Estimated by a model fitted to DFT

Fm-3m CdF2(110) on Fm-3m NaCl(100) / surrogate r2SCAN+rVV10 / separation work 0.42 J/m²
I-4 Zr3Te(110) on P42/mnm SnO2(100) / surrogate r2SCAN+rVV10 (remark: this method failed a lab check: work of separation) / separation work 5.35 J/m²
I4/mcm W5Si3(110) on Fm-3m Pd(110) / surrogate r2SCAN+rVV10 / separation work 4.39 J/m²
P-6m2 WN(10-10) on Im-3m Mo(100) / surrogate r2SCAN+rVV10 / separation work 3.62 J/m²
Pa-3 CuS2(100) on Cmc21 BaMgF4(010) / surrogate r2SCAN+rVV10 (remark: this method failed a lab check: work of separation) / separation work 0.3 J/m²
Fm-3m CoSi2(110) on P-3m1 SiTe2(10-10) / surrogate r2SCAN+rVV10 / separation work 1.42 J/m²
Cu3Au(111) on K-terminated KMgF3(001) (cubic perovskite structure) / surrogate r2SCAN+rVV10 (remark: this method failed a lab check: a work of adhesion's change between two substrates) / ideal work of separation (W_sep) 0.32 J/m²
Ag(111) on CaMoO4(001) (scheelite structure) / surrogate r2SCAN+rVV10 (remark: this method failed a lab check: a work of adhesion's change between two substrates) / ideal work of separation (W_sep) 0.5 J/m²
P213 RuSi(100) on P63mc CdS(10-10) / surrogate r2SCAN+rVV10 / separation work 1.17 J/m²
Fm-3m HfB12(100) on Pm-3n Nb3Sn(100) / surrogate r2SCAN+rVV10 / separation work 5.02 J/m²
P-6m2 MoP(0001) on Fm-3m ThO2(110) / surrogate r2SCAN+rVV10 (remark: this method failed a lab check: work of separation) / separation work 1.66 J/m²
P4/mcc TaTe4(110) on Fm-3m CdF2(111) / surrogate r2SCAN+rVV10 (remark: this method failed a lab check: work of separation) / separation work 0.31 J/m²
P-3m1 PtSe2(0001) on P-6m2 NbN(10-11) / surrogate r2SCAN+rVV10 / separation work 2.08 J/m²
Fd-3m SrPd2(110) on P63mc GaN(11-20) / surrogate r2SCAN+rVV10 (remark: this method failed a lab check: work of separation) / separation work 1.75 J/m²
Fm-3m ZrC(100) on Pm-3m TiRu(100) / surrogate r2SCAN+rVV10 / separation work 3.45 J/m²
P-3m1 Ta2C(0001) on Im-3m Na(111) / surrogate r2SCAN+rVV10 / separation work 1.6 J/m²
P4/nmm Ta2Se(001) on F-43m CuI(110) / surrogate r2SCAN+rVV10 (remark: this method failed a lab check: work of separation) / separation work 0.27 J/m²
Fm-3m Al(100) on Cmcm YSi(010) / surrogate r2SCAN+rVV10 / separation work 1.79 J/m²
Fm-3m TiC(100) on Fm-3m Co2MnSn(110) / surrogate r2SCAN+rVV10 / separation work 2.89 J/m²
I4/mmm Hf3Te2(001) on I-43d Y2C3(100) / surrogate r2SCAN+rVV10 / separation work 1.11 J/m²
P63/mmc Ru(10-10) on R-3m Cs2O(0001) / surrogate r2SCAN+rVV10 (remark: this method failed a lab check: work of separation) / separation work 0.9 J/m²
R-3m CdCl2(0001) on R-3c AlF3(11-20) / surrogate r2SCAN+rVV10 / separation work 0.14 J/m²
P6/mmm TaB2(0001) on P6/mmm MgB2(10-10) / surrogate r2SCAN+rVV10 / separation work 5.55 J/m²
C2/m Nb6C5(11-1) on P21/m HfTe3(001) / surrogate r2SCAN+rVV10 / separation work 1.8 J/m²